SmInCu2O2S2 [P4mm] by ML-DFT-r2SCAN → static k value 21.8
GaNaFr₂F₆ [R3̄m] by ML-DFT-r2SCAN → static k value 7.1